A fitted model's guesses for real and hypothetical materials (not simulated directly):

crystal  symmetry  case  theory  remark  result
hafnium(0001) on a rhombohedral oxyfluoride-structured yttrium oxyfluoride (0001) substrate  -  -  ML-r²SCAN+rVV10  this method failed a lab check  work of separation 0.79 J/m²
Bi$_3$Ba–a-HfO$_2$ interface  -  -  ML-r2SCAN meta-GGA  a learned potential made the glass  unrelaxed work of separation 1.40 J/m²
Sc$_8$In$_2$CuBiSe$_3$S$_5$  Pm, monoclinic  -  ML-r2SCAN meta-GGA  -  formation energy -1.59 eV per atom
(010) ThSi$_5$N$_5$ surface  C2/m, monoclinic  -  ML-RPBE  -  adsorption energy of C by RPBE 2.56 eV
amorphous Nb62Si38 oxide  -  -  ML-r²SCAN+rVV10  a learned potential made the glass  density 3.40 g/cm³
RbScTiSnC$_{10}$  P4, tetragonal  -  ML-r2SCAN meta-GGA  -  plasma frequency 2.50 eV
trimolybdenum silicide (110) [Pm$\bar{3}$n]/silicon triboride (010) [Imma] interface  -  -  ML-r²SCAN+rVV10 with HSE06 band edges  this method failed a lab check  electron barrier 0.79 eV
β-Al1.25In0.25Ga0.5O3/β-Al0.5Ga1.5O3 on β-Al1.25In0.25Ga0.5O3(010)  -  -  an ML model of a dielectric-dependent hybrid with spin–orbit coupling  this method failed a lab check  hole barrier from the first layer into the second -0.21 eV
Zn$_5$Sn$_2$Ge$_3$As$_{10}$  I$\bar{4}$2d, tetragonal  -  ML-GW (G0W0 from r²SCAN)  -  estimated band gap 0.81 eV
Pb$_2$UO$_5$  Pbca, orthorhombic  -  ML-HSE06+D3  -  estimated band gap 3.09 eV
Sr$_6$Y$_2$Ga$_4$O$_{15}$  C2, monoclinic  -  ML-r2SCAN meta-GGA  -  hole mass 8.0 m_e
Sr$_2$GaVO$_6$  P2$_1$/c, monoclinic  at 300 K  ML-r2SCAN meta-GGA  -  isotopically pure lattice thermal conductivity 2.96 W/(m K)
MgHfN$_2$  I4$_1$/amd, tetragonal  H$_{\mathrm{i}}$  ML-HSE06 hybrid DFT  further charges may be stable  transition level above valence band (+1/0) 1.77 eV
Zr$_4$CuGe  P4/mcc, tetragonal  -  ML-r2SCAN meta-GGA  -  estimated band gap 0.00 eV
a-Ti$_{0.6}$Er$_{0.4}$O$_{1.8}$ on 1L-MoTe$_2$  -  -  ML-r²SCAN with hybrid band edges  a learned potential made the glass; this method failed a lab check; 4f levels left out  electron barrier 0.95 eV
Y$_4$GeSe$_7$  P$\bar{3}$m1, trigonal  -  ML-r²SCAN+rVV10  without LO-TO splitting  highest zone-center phonon 221 cm⁻¹